# Surrogate-model predictions for real and hypothetical materials (not first-principles results)

Si4H4Br4O4Pb3 (#60) / ML-r²SCAN+rVV10 shifted to the HSE06 gap / birefringence at 589 nm: 0.046
HfCu4O4 (#14) / ML-r²SCAN shifted to the HSE06 gap / birefringence at 589 nm: 0.26
MgTa2As6O21 (#12) / ML-r²SCAN shifted to the HSE06 gap / birefringence at 589 nm: 0.057
La2OBr3 (#12) / ML-r²SCAN+rVV10 shifted to the HSE06 gap / birefringence at 589 nm: 0.73
Hg3PSe4Br (#186) / ML-r²SCAN+rVV10 shifted to the HSE06 gap / birefringence at 589 nm: 0.47
leucophanite (BeCaNaSi2O6F) / ML-r²SCAN shifted to the HSE06 gap / birefringence at 589 nm: 0.0082
Ga2SrTe4 (#125) / ML-r²SCAN+rVV10 shifted to the HSE06 gap / birefringence at 589 nm: 0.43
Al2CdI2Cl6 (#12) / ML-r²SCAN+U+rVV10 shifted to the HSE06 gap / birefringence at 589 nm: 0.121
N7H4OCl2 (#4) / ML-r²SCAN+rVV10 shifted to the HSE06 gap / birefringence at 589 nm: 0.49
V2U2AuCsO12 (#7) / ML-r²SCAN shifted to the HSE06 gap / birefringence at 589 nm: 0.106
Al2MnF2Br6 (#9) / ML-r²SCAN+U+rVV10 shifted to the HSE06 gap / birefringence at 589 nm: 0.049
SiPuO5 (#15) / ML-r²SCAN shifted to the HSE06 gap / birefringence at 589 nm: 0.29
RhYO3 (#9) / ML-r²SCAN+U shifted to the HSE06 gap / birefringence at 589 nm: 0.31
As4W2O15 (#12) / ML-r²SCAN+U shifted to the HSE06 gap / birefringence at 589 nm: 0.101
Ba8As5H (#82) / ML-r²SCAN+rVV10 shifted to the HSE06 gap / birefringence at 589 nm: 0.229
SnV2Be2BaF12 (#38) / ML-r²SCAN+U shifted to the HSE06 gap / birefringence at 589 nm: 0.0226